Estimates for ideal, clean interfaces

cubic antiperovskite Ca3PN(100) with a NaCl-type ThGe(100) overlayer / ML-predicted r²SCAN+rVV10 (remark: this method failed a lab check: work of separation) / ideal work of separation (W_sep): 1.4 J/m^2
P63/mmc Ti3Al(10-10) on Pm-3m TbHg(100) / ML-predicted r²SCAN+rVV10 / ideal work of separation (W_sep): 3.1 J/m^2
orthorhombic Sc2S3(001) with a cubic GaSb(100) overlayer / ML-predicted r²SCAN+rVV10 / ideal work of separation (W_sep): 0.6 J/m^2
orthorhombic K2PtS2(001) with a monoclinic TaSe3(10-2) overlayer / ML-predicted r²SCAN+rVV10 (remark: this method failed a lab check: work of separation) / ideal work of separation (W_sep): 0.5 J/m^2
fcc Au(110) with a monoclinic Ni3Sn4(001) overlayer / ML-predicted r²SCAN+rVV10 / ideal work of separation (W_sep): 2.2 J/m^2
Pnma NiSi(001) on Fm-3m Al(111) / ML-predicted r²SCAN+rVV10 / ideal work of separation (W_sep): 2.3 J/m^2
tetragonal TiAl3(001) with a β-Mo2N(001) overlayer / ML-predicted r²SCAN+rVV10 / ideal work of separation (W_sep): 3.7 J/m^2
monoclinic BaBiO3(10-1) with an orthorhombic LaYO3(001) overlayer / ML-predicted r²SCAN+rVV10 / ideal work of separation (W_sep): 1.7 J/m^2